crystal  symmetry  method  electron effective mass [electron masses]
Rb2NaMoBr6  Fm-3m  ML-r2SCAN+U+rVV10  0.75
LaH2Cl  P-3m1  ML-r2SCAN+rVV10  1.88
ordered Cs0.75K0.25F  Pm-3m  ML-DFT (r2SCAN)  0.46
KNa2ScBr6  P21  ML-r2SCAN+rVV10  18.3
Mn11H19NO5  P2  ML-r2SCAN+rVV10  3.2
Ba3NaTi7Ni6O23  P-1  ML-r2SCAN+U  8.1
NaBaUN3  C2/c  ML-DFT (r2SCAN)  4.0
Li2MgAl2Ag2I12  P21/c  ML-DFT (r2SCAN)  0.78
C13H32Br2N2O2  P1  ML-r2SCAN+rVV10, without spin-orbit coupling, over all directions  1.45
KCdScCl6  Imm2  ML-r2SCAN+rVV10  6.3
K3Ac2InS3O3  R3m  ML-DFT (r2SCAN)  0.40
Sr2ZnO3  C2/c  ML-r2SCAN, without spin-orbit coupling, over all directions  0.38
Na2BaTe2  R-3m  ML-HSE06 with spin-orbit coupling where it matters, over all directions  0.49
CsNaTiF6  Pbcn  ML-DFT (r2SCAN)  45
C12H7CuF5N  P-1  ML-r2SCAN+rVV10  5.8
CsAgCrO4  P31c  ML-DFT (r2SCAN)  10.5
Sr4CrPd3Cl20  P-1  ML-r2SCAN+rVV10  6.9
MgMn3Cl8  R-3m  ML-r2SCAN+U+rVV10  2.65
NiAsO4  P2/c  ML-r2SCAN+U  3.2
Li2BaP2O7  C2/c  ML-DFT (r2SCAN)  0.55
Rb3LiTl2Br6  C2/m  ML-r2SCAN+rVV10  0.62
Ag2BaGeTeS3  Cm  ML-r2SCAN+rVV10  0.263
tetragonal PrVO4  I41/amd  ML-r2SCAN+rVV10  1.16
Tl16H18F2N2O10Pd  P-1  ML-r2SCAN+rVV10  0.82
Nd2MoO6  C2/c  ML-DFT (r2SCAN)  7.9
Ag2BaGeS4  I-42m  ML-r2SCAN, without spin-orbit coupling, over all directions  0.244
GaSF  Pmn21  ML-r2SCAN+rVV10  0.39
WMo2Se2S4  P-6m2  ML-r2SCAN+rVV10  0.59
LiAgPaS3  Cmcm  ML-DFT (r2SCAN)  6.6
Sb14H14N4Se3  P-1  ML-r2SCAN+rVV10  0.51
V(SeO3)2  C2/c  ML-r2SCAN+U  4.4
Ra2Ag2S3  Pccn  ML-r2SCAN+rVV10  0.30